Surrogate-model predictions for materials that may not exist (not first-principles results)

ML-r2SCAN run on Cs₅Co₂O₄ (space group #2) finished: rate of change of the band gap with pressure = 10 meV/GPa
ML-r2SCAN run on Ce₂Cr₂O₅Se₂ (space group #139) finished: spin polarisation at the Fermi level = 94 %
ML-r²SCAN+rVV10 run on amorphous Si60Al22B9P9 oxide (remark: a learned potential made the glass) finished: mean bond length = 1.62 angstrom
ML-r2SCAN run on Ca2PdS4 (space group P21/m) finished: rms Fermi velocity ⟨v_F²⟩^(1/2) = 4.6 ×10⁵ m/s
ML-r²SCAN+U run on Nd₃O₄ (space group #141), calculated at 300 K finished: median velocity of the phonons responsible for heat conduction = 2.6 km s⁻¹
ML-r2SCAN run on La5Sc5Si2Bi4SbS (space group P4/mmm) finished: ε2 at 1 eV excluding the intraband (Drude) term = 13
ML-r2SCAN run on TiPdIn5 (space group P4/mmm) finished: worst-axis ρ0λ = 31 ×10⁻¹⁶ Ω m²
ML-r2SCAN run on Ca₃ScSb₆Pd₈S₂ (space group #115) finished: SOC-corrected cohesive energy = 4.0 eV/atom